Formula  Symmetry  System  Method  Remark  Result
Y(0001) in contact with ZnO(11−20) (wurtzite structure)  -  -  ML-r2SCAN+rVV10 with HSE06 band edges  -  electron barrier height -0.24 eV
Fe4TeSe2S  I-4, No. 82  -  ML-HSE06+D3  -  predicted band-gap energy 1.73 eV
film of Ta3Si on amorphous ZrO2  -  -  ML-DFT (r2SCAN)  a learned potential made the glass; this method failed a lab check  effective work function 3.98 eV
Pd2AlP  P4/nmm  (001) surface  ML-DFT (r2SCAN)  -  γ_surf 0.83 J/m^2
AlGa3Se3S3  P-3, No. 147  -  ML-r2SCAN+rVV10  -  bulk modulus 34.6 GPa
melt-quenched amorphous Ga9Si7Te73Se11  -  -  an ML model of a learned potential  -  mass density ρ_m 5.21 g/cm3
amorphous Bi51Ge49 oxide  -  -  ML-r2SCAN+rVV10  a learned potential made the glass  formation energy per atom (E_form) -1.54 eV per atom
La2MgZrS6  P21/c, No. 14  neutral Va(S), S-rich growth conditions  ML-r2SCAN+rVV10  -  formation enthalpy 4.34 eV
Fr2VIn9Cu2Te7  C222, No. 21  -  ML-r2SCAN+rVV10  -  E_form -0.42 eV per atom
ZrMo2(100)/Ca4P2O(001) interface  -  -  ML-r2SCAN+rVV10 with HSE06 band edges  this method failed a lab check  electron barrier height 0.23 eV
La17Al4Ge9N33  F-43m, No. 216  -  ML-DFT (r2SCAN)  -  effective mass of electrons 1.16 m_e
Au(100) contact to single-layer BiOCl  -  -  ML-r2SCAN+rVV10  -  unrelaxed work of separation W_sep 0.40 J/m^2
Y10Hf2Sc3Pt10Au15  Amm2, No. 38  -  ML-DFT (r2SCAN)  -  intraband plasma frequency 3.42 eV
Zn3In14O24  I-4m2, No. 119  -  ML-hybrid DFT (HSE06)  -  predicted band-gap energy 2.49 eV
Pt solute in Al at 900 K  -  -  ML-DFT (r2SCAN)  -  ΔG_seg at grain boundaries -0.55 eV
amorphous Zr50Si42Mo8 oxide  -  -  ML-DFT (r2SCAN)  a learned potential made the glass  static dielectric constant 11.6